# A fitted model's guesses for known or invented materials (not first-principles results)

According to ML-HSE06, Al on Zn's site in ZnV2O6 in Pbcn (remark: further charges may be stable) has a transition level above valence band (+1/0) of 2.67 eV.
At the ML-HSE06 level, Cl at the O position in Al10ZnO16 in Cm, #8 (remark: further charges may be stable) shows a transition level above valence band (+1/0) of 5.81 eV.
According to ML-r2SCAN with HSE06 band edges, Al at the Mg position in ZnMgSeS in R3m, #160 (remark: further charges may be stable) has a transition level above valence band (+1/0) of 2.98 eV.
According to ML-HSE06, a Se-on-N antisite defect in Se4N4 in C2/c, #15 (remark: further charges may be stable) has a transition level above valence band (+1/0) of 1.02 eV.
At the ML-HSE06 level, Cl at the S position in Rh2HgS4 in Fd-3m, #227 (remark: further charges may be stable) shows a transition level above valence band (+1/0) of 1.45 eV.
At the ML-r2SCAN+rVV10 with HSE06 band edges level, Nb at the Hf position in HfS2 in R-3m, #166 (remark: further charges may be stable) shows a transition level above valence band (+1/0) of 1.02 eV.
At the ML-r2SCAN with HSE06 band edges level, Cl on O's site in BiCuW2O8 in P-1 (remark: further charges may be stable) shows a transition level above valence band (+1/0) of 1.35 eV.
According to ML-r2SCAN with HSE06 band edges, Co at the Sc position in Sc9GdNd3La3O24 in P2_1/m, #11 (remark: further charges may be stable; 4f levels left out) has a transition level above valence band (+1/0) of 1.38 eV.
According to ML-r2SCAN with HSE06 band edges, the O vacancy in Ti8Pb8O23 in Pmm2, #25 (remark: further charges may be stable) has a transition level above valence band (+1/0) of 1.26 eV.
According to ML-HSE06, Se on Si's site in SiAsSe in P-1 (remark: further charges may be stable) has a transition level above valence band (+1/0) of 0.47 eV.
At the ML-r2SCAN+rVV10 with HSE06 band edges level, interstitial Sc in AgCuCdGeSe4 in I-4 (remark: further charges may be stable) shows a transition level above valence band (+1/0) of 0.81 eV.
At the ML-r2SCAN+rVV10 with HSE06 band edges level, Pt at the Cu position in ZnCuAgSiTe4 in I-4, #82 (remark: further charges may be stable) shows a transition level above valence band (+1/0) of 0.22 eV.
At the ML-HSE06 level, a S-on-Pb antisite defect in ordered PbS0.25Se0.75 in P-43m, #215 (remark: further charges may be stable) shows a transition level above valence band (+1/0) of 0.03 eV.
According to ML-HSE06, Al at the Mg position in Ga2MgSiN4 in I-42m, #121 (remark: further charges may be stable) has a transition level above valence band (+1/0) of 4.18 eV.
At the ML-HSE06 level, Al on Si's site in Ca2SiO4 in P21/c (remark: further charges may be stable) shows a transition level above valence band (+1/0) of 0.52 eV.
According to ML-r2SCAN with HSE06 band edges, Cl at the O position in PbRb4O4 in P-1, #2 (remark: further charges may be stable) has a transition level above valence band (+1/0) of 2.26 eV.
At the ML-r2SCAN+rVV10 with HSE06 band edges level, a Pa-on-Cs antisite defect in PaCs2Se3 in C2/m, #12 (remark: further charges may be stable) shows a transition level above valence band (+1/0) of 1.73 eV.
At the ML-HSE06 level, the Te vacancy in CaTeO4 in I4_1/a, #88 (remark: further charges may be stable) shows a transition level above valence band (+1/0) of 2.43 eV.
According to ML-HSE06, Cl at the Te position in ordered Ba0.5Ca0.5Te in I4_1/amd, #141 (remark: further charges may be stable) has a transition level above valence band (+1/0) of 2.29 eV.
At the ML-DD-RSH-CAM level, O vacancy in BaCo(CO3)2 in P321 (remark: further charges may be stable) shows a transition level above valence band (+1/0) of 3.76 eV.
At the ML-HSE06 level, P at the S position in NbCu3S4 in P-43m, #215 (remark: further charges may be stable) shows a transition level above valence band (+1/0) of 0.21 eV.
According to ML-r2SCAN with HSE06 band edges, In at the Cd position in Cd5Te4O in P-6, #174 (remark: further charges may be stable) has a transition level above valence band (+1/0) of 0.85 eV.
At the ML-DD-RSH-CAM level, a native Cl interstitial in CdKCl3 in Pnma, #62 (remark: further charges may be stable) shows a transition level above valence band (+1/0) of 3.02 eV.
At the ML-HSE06 level, the O vacancy in IrSrO4 in P2/c, #13 (remark: further charges may be stable) shows a transition level above valence band (+1/0) of 1.13 eV.
According to ML-DD-RSH-CAM, Sn at the In position in In2Sc4O9 in P-3c1, #165 (remark: further charges may be stable) has a transition level above valence band (+1/0) of 5.65 eV.
According to ML-r2SCAN+rVV10 with HSE06 band edges, Gd on Zn's site in CdZnSe2 in Cm (remark: further charges may be stable; 4f levels left out) has a transition level above valence band (+1/0) of 1.82 eV.
According to ML-r2SCAN with HSE06 band edges, Se on Ga's site in CaGa4Se7 in Pmn21 (remark: further charges may be stable) has a transition level above valence band (+1/0) of 0.95 eV.
According to ML-DD-RSH-CAM, a native Sr interstitial in Ti2SrTl2O6 in I4/mmm, #139 (remark: further charges may be stable) has a transition level above valence band (+1/0) of 2.99 eV.
According to ML-DD-RSH-CAM, the O vacancy in BiPrO3 in Pnma, #62 (remark: further charges may be stable; 4f levels left out) has a transition level above valence band (+1/0) of 2.55 eV.
At the ML-HSE06 level, interstitial H in Cu2CdGeTe2S2 in C2 (remark: further charges may be stable) shows a transition level above valence band (+1/0) of 0.91 eV.
According to ML-r2SCAN+rVV10 with HSE06 band edges, Ba at the Cs position in CsOH·3H2O in P2_1/c, #14 (remark: further charges may be stable) has a transition level above valence band (+1/0) of 6.30 eV.
At the ML-r2SCAN+rVV10 with HSE06 band edges level, Sb at the Ge position in GeS2 in P4_2/nmc, #137 (remark: further charges may be stable) shows a transition level above valence band (+1/0) of 1.15 eV.